Machine-learning estimates, not calculations

When P42/mnm SnO2(101) on P4/mmm Ca3BN3(110) is calculated with ML-estimated r²SCAN+rVV10, the work of separation W_sep is 1.37 J m-2.

We ran ML-estimated r²SCAN+rVV10 on the TiTe2 (0001) [P-3m1]/ScPt (110) [Pm-3m] interface and found that its work of separation W_sep is 1.38 J m-2.

We ran ML-estimated r²SCAN+rVV10 on the NbGa3 (001) [I4/mmm]/Ta2B (101) [I4/mcm] interface and found that its work of separation W_sep is 3.97 J m-2.

We ran ML-estimated r²SCAN+rVV10 on the In (001) [I4/mmm]/MoP (0001) [P-6m2] interface and found that its work of separation W_sep is 3.2 J m-2.

We ran ML-estimated r²SCAN+rVV10 on the TaB2 (10-11) [P6/mmm]/LaTe (100) [Fm-3m] interface and found that its work of separation W_sep is 1.47 J m-2.

When Pm-3m NdHg(111) on R3m InSe(0001) is calculated with ML-estimated r²SCAN+rVV10 (remark: this method failed a lab check: work of separation), the work of separation W_sep is 1.42 J m-2.

When the NbRu (110) [P4/mmm]/LaOF (001) [P4/nmm] interface is calculated with ML-estimated r²SCAN+rVV10 (remark: this method failed a lab check: work of separation), the work of separation W_sep is 1.52 J m-2.

When R32 Ni3Se2(10-11) on Pm-3m Ca3SnO(100) is calculated with ML-estimated r²SCAN+rVV10 (remark: this method failed a lab check: work of separation), the work of separation W_sep is 1.14 J m-2.

When the VB2 (10-11) [P6/mmm]/NdMg2 (111) [Fd-3m] interface is calculated with ML-estimated r²SCAN+rVV10, the work of separation W_sep is 2.78 J m-2.

We ran ML-estimated r²SCAN+rVV10 on Fm-3m TiN(100) on F-43m ScNiBi(100) (remark: this method failed a lab check: work of separation) and found that its work of separation W_sep is 1.72 J m-2.

When P4/mmm MnGa(001) on F-43m ZnSe(100) is calculated with ML-estimated r²SCAN+rVV10 (remark: this method failed a lab check: work of separation), the work of separation W_sep is 1.71 J m-2.

We ran ML-estimated r²SCAN+rVV10 on the ScPd3 (111) [Pm-3m]/Mg (0001) [P63/mmc] interface and found that its work of separation W_sep is 2.63 J m-2.

We ran ML-estimated r²SCAN+rVV10 on the interface between Re (0001) and MgCO3 (10−14) (calcite type) (remark: this method failed a lab check: a work of adhesion's change between two substrates) and found that its work of separation W_sep is 0.68 J m-2.

We ran ML-estimated r²SCAN+rVV10 on the TiRe (110) [Pm-3m]/Ti3B4 (001) [Immm] interface and found that its work of separation W_sep is 3.98 J m-2.

When the Cs (111) [Im-3m]/AuZn (111) [Pm-3m] interface is calculated with ML-estimated r²SCAN+rVV10, the work of separation W_sep is 1.08 J m-2.

When the W2C (101) [Pbcn]/TlF3 (010) [Pnma] interface is calculated with ML-estimated r²SCAN+rVV10 (remark: this method failed a lab check: work of separation), the work of separation W_sep is 4.65 J m-2.

We ran ML-estimated r²SCAN+rVV10 on the Ta3Al2C (100) [P4132]/Cs2PtCl6 (100) [Fm-3m] interface (remark: this method failed a lab check: work of separation) and found that its work of separation W_sep is 0.72 J m-2.

We ran ML-estimated r²SCAN+rVV10 on the interface between Zn (0001) and HfC (001) (rock salt type) (remark: this method has passed no lab check, and failed one on pairs that react) and found that its work of separation W_sep is 1.84 J m-2.

When Fm-3m RbH(100) on P4mm PbTiO3(210) is calculated with ML-estimated r²SCAN+rVV10, the work of separation W_sep is 1.15 J m-2.

When the interface between Pb (111) and TiO2-terminated SrTiO3 (001) (cubic perovskite type) is calculated with ML-estimated r²SCAN+rVV10 (remark: this method failed a lab check: a work of adhesion's change between two substrates), the work of separation W_sep is 0.56 J m-2.

We ran ML-estimated r²SCAN+rVV10 on the TbTe (100) [Fm-3m]/Nb3Si2 (100) [P4/mbm] interface and found that its work of separation W_sep is 1.77 J m-2.

When AgMg(110) on ThO2(111) (fluorite structure) is calculated with ML-estimated r²SCAN+rVV10 (remark: this method failed a lab check: a work of adhesion's change between two substrates), the work of separation W_sep is 0.84 J m-2.

When the Sn (110) [I41/amd]/Nb2Se9 (001) [P-1] interface is calculated with ML-estimated r²SCAN+rVV10 (remark: this method failed a lab check: work of separation), the work of separation W_sep is 0.69 J m-2.

When P4/mmm CuAu(001) on C2/m BiSe2(100) is calculated with ML-estimated r²SCAN+rVV10 (remark: this method failed a lab check: work of separation), the work of separation W_sep is 2.02 J m-2.

When the W2C (010) [Pbcn]/LiPb (11-20) [R-3m] interface is calculated with ML-estimated r²SCAN+rVV10, the work of separation W_sep is 2.52 J m-2.

We ran ML-estimated r²SCAN+rVV10 on the HoS (100) [Fm-3m]/HfN (100) [Fm-3m] interface and found that its work of separation W_sep is 1.42 J m-2.

We ran ML-estimated r²SCAN+rVV10 on the interface between Zr (0001) and MgO (110) (rock salt type) (remark: this method failed a lab check: a work of adhesion's change between two substrates) and found that its work of separation W_sep is 2.47 J m-2.

We ran ML-estimated r²SCAN+rVV10 on the interface between Be (0001) and Ti-terminated Ti2AlN (0001) (211 MAX type) (remark: this method has passed no lab check, and failed one on pairs that react) and found that its work of separation W_sep is 4.61 J m-2.

When the TiAl3 (101) [I4/mmm]/HfMo2 (111) [Fd-3m] interface is calculated with ML-estimated r²SCAN+rVV10, the work of separation W_sep is 4.56 J m-2.

When the PdCoO2 (0001) [R-3m]/CsICl2 (12-32) [R-3m] interface is calculated with ML-estimated r²SCAN+rVV10 (remark: this method failed a lab check: work of separation), the work of separation W_sep is 1.67 J m-2.

We ran ML-estimated r²SCAN+rVV10 on the SrHg (110) [Pm-3m]/SrMg2As2 (0001) [P-3m1] interface (remark: this method failed a lab check: work of separation) and found that its work of separation W_sep is 0.94 J m-2.

We ran ML-estimated r²SCAN+rVV10 on the TbZn (100) [Pm-3m]/Na3Sb (0001) [P63/mmc] interface (remark: this method failed a lab check: work of separation) and found that its work of separation W_sep is 0.97 J m-2.